Learned estimates of DFT results for possibly hypothetical materials (not calculations)

## TaCu2Bi3As2O12 in P21/c, No. 14, antisite bismuth on the copper sublattice, in the growth that favours it most
ML-r2SCAN with HSE06 band edges results
remark: further charges may be stable
ΔH_f (E_F = E_VBM + E_g/2): 1.56 eV

## Tl5LaCl8 in I-4, No. 82, lithium at an interstitial site, in the growth that favours it most
ML-r2SCAN+rVV10 with HSE06 band edges results
remark: further charges may be stable
ΔH_f (E_F = E_VBM + E_g/2): 0.47 eV

## AgCd2GaSe4 in I-42m, No. 121, indium substituting for cadmium, in the growth that favours it most
ML-r2SCAN+rVV10 with HSE06 band edges results
remark: further charges may be stable
ΔH_f (E_F = E_VBM + E_g/2): 0.01 eV

## MgAl2GeN4 in I-42m, No. 121, lithium at an interstitial site
an ML model of the study of a defect (r2SCAN, against HSE06's band edges) results
remark: further charges may be stable
E_form (mid-gap Fermi level, growth conditions favoring the defect): 1.19 eV

## LaOF in R-3m, S on F's site, in the growth that favours it most
ML-r2SCAN with HSE06 band edges results
remark: further charges may be stable
ΔH_f (E_F = E_VBM + E_g/2): 1.89 eV

## TbBi2O4Br in P4/mmm, No. 123, zirconium substituting for bismuth, in the growth that favours it most
ML-r2SCAN with HSE06 band edges results
remark: further charges may be stable
ΔH_f (E_F = E_VBM + E_g/2): 0.06 eV

## GaAlN2 in P3m1, No. 156, oxygen substituting for nitrogen, in the growth that favours it most
ML-r2SCAN with HSE06 band edges results
remark: further charges may be stable
ΔH_f (E_F = E_VBM + E_g/2): 0.22 eV

## InAlSb2 in R3m, No. 160, calcium substituting for indium, in the growth that favours it most
ML-r2SCAN+rVV10 with HSE06 band edges results
remark: further charges may be stable
ΔH_f (E_F = E_VBM + E_g/2): 1.50 eV

## Ga2HfS4 in P3m1, No. 156, aluminum substituting for hafnium, in the growth that favours it most
ML-r2SCAN+rVV10 with HSE06 band edges results
remark: further charges may be stable
ΔH_f (E_F = E_VBM + E_g/2): 0.64 eV

## MgSe2O5 in Pbcn, No. 60, lithium substituting for magnesium, in the growth that favours it most
ML-r2SCAN with HSE06 band edges results
remark: further charges may be stable
ΔH_f (E_F = E_VBM + E_g/2): -0.25 eV

## NaBr·2H2O in P21/c, No. 14, missing gallium atom, in the growth that favours it most
ML-r2SCAN+rVV10 with HSE06 band edges results
remark: further charges may be stable
ΔH_f (E_F = E_VBM + E_g/2): 3.28 eV

## BaBeCdSi4As6 in I-4, No. 82, sodium substituting for beryllium, in the growth that favours it most
ML-r2SCAN with HSE06 band edges results
remark: further charges may be stable
ΔH_f (E_F = E_VBM + E_g/2): 0.76 eV

## Cu2CdSnTe3S in Cm, No. 8, fluorine substituting for tellurium, in the growth that favours it most
ML-r2SCAN+rVV10 with HSE06 band edges results
remark: further charges may be stable
ΔH_f (E_F = E_VBM + E_g/2): 1.45 eV

## Be2AuTaTe4 in P-42m, interstitial H
an ML model of the study of a defect (r2SCAN+rVV10, against HSE06's band edges) results
remark: further charges may be stable
E_form (mid-gap Fermi level, growth conditions favoring the defect): 1.29 eV

## BeSe in P63mc, No. 186, nitrogen substituting for selenium, in the growth that favours it most
ML-r2SCAN with HSE06 band edges results
remark: further charges may be stable
ΔH_f (E_F = E_VBM + E_g/2): 1.00 eV

## La2HfNb2ZnW3O20 in P-1, No. 2, antisite hafnium on the zinc sublattice, in the growth that favours it most
ML-r2SCAN with HSE06 band edges results
remark: further charges may be stable
ΔH_f (E_F = E_VBM + E_g/2): -1.67 eV

## La3Bi5O8I4Cl4 in Pmm2, No. 25, copper substituting for bismuth
an ML model of the study of a defect (r2SCAN+rVV10, against HSE06's band edges) results
remark: further charges may be stable
E_form (mid-gap Fermi level, growth conditions favoring the defect): 1.11 eV

## InY7O12 in P-1, No. 2, antisite indium on the yttrium sublattice, in the growth that favours it most
ML-r2SCAN with HSE06 band edges results
remark: further charges may be stable
ΔH_f (E_F = E_VBM + E_g/2): 0.27 eV

## YAl3N4 in Cm, No. 8, niobium substituting for aluminum
an ML model of the study of a defect (r2SCAN, against HSE06's band edges) results
remark: further charges may be stable
E_form (mid-gap Fermi level, growth conditions favoring the defect): 0.85 eV

## BaGeSi3O9 in P-6c2, No. 188, arsenic substituting for oxygen
an ML model of the study of a defect (r2SCAN, against HSE06's band edges) results
remark: further charges may be stable
E_form (mid-gap Fermi level, growth conditions favoring the defect): 4.22 eV

## Mg3CdTe4 in P-43m, No. 215, lithium substituting for cadmium, in the growth that favours it most
ML-r2SCAN+rVV10 with HSE06 band edges results
remark: further charges may be stable
ΔH_f (E_F = E_VBM + E_g/2): 0.23 eV

## LiTaO3 in R3c, No. 161, tin substituting for tantalum
an ML model of the study of a defect (r2SCAN, against HSE06's band edges, with one trapped carrier's self-interaction removed) results
remark: further charges may be stable
E_form (mid-gap Fermi level, growth conditions favoring the defect): 0.30 eV

## Ag2BeSnS4 in I-4, No. 82, antimony substituting for tin, in the growth that favours it most
ML-r2SCAN with HSE06 band edges results
remark: further charges may be stable
ΔH_f (E_F = E_VBM + E_g/2): 0.79 eV

## N4C in Cm, interstitial Cl
an ML model of the study of a defect (r2SCAN, against HSE06's band edges) results
remark: further charges may be stable
E_form (mid-gap Fermi level, growth conditions favoring the defect): 1.80 eV

## C10H4O2S4 in P-1, No. 2, interstitial oxygen, in the growth that favours it most
ML-r2SCAN with HSE06 band edges results
remark: further charges may be stable
ΔH_f (E_F = E_VBM + E_g/2): 1.09 eV

## triclinic CaSi2O5, hydrogen at an interstitial site, in the growth that favours it most
ML-r2SCAN with HSE06 band edges results
remark: further charges may be stable
ΔH_f (E_F = E_VBM + E_g/2): 1.61 eV

## Ca3BiN in Pm-3m, No. 221, scandium substituting for calcium, in the growth that favours it most
ML-r2SCAN with HSE06 band edges results
remark: further charges may be stable
ΔH_f (E_F = E_VBM + E_g/2): -0.01 eV

## Cs2NaScF6 in Fm-3m, No. 225, oxygen substituting for fluorine, in the growth that favours it most
ML-r2SCAN with HSE06 band edges results
remark: further charges may be stable
ΔH_f (E_F = E_VBM + E_g/2): 1.40 eV

## LaSbO4 in C2/c, No. 15, interstitial lanthanum, in the growth that favours it most
ML-r2SCAN with HSE06 band edges results
remark: further charges may be stable
ΔH_f (E_F = E_VBM + E_g/2): 3.50 eV

## KNa2NpO4 in Fmmm, No. 69, fluorine substituting for oxygen, in the growth that favours it most
ML-r2SCAN with HSE06 band edges results
remark: further charges may be stable
ΔH_f (E_F = E_VBM + E_g/2): 0.45 eV

## ZrMo2O8 in C2/m, No. 12, niobium substituting for zirconium, in the growth that favours it most
ML-r2SCAN+rVV10 with HSE06 band edges results
remark: further charges may be stable
ΔH_f (E_F = E_VBM + E_g/2): -0.04 eV

## Ca3Al2P16 in P63/mmc, No. 194, magnesium substituting for aluminum, in the growth that favours it most
ML-r2SCAN+rVV10 with HSE06 band edges results
remark: further charges may be stable
ΔH_f (E_F = E_VBM + E_g/2): 0.62 eV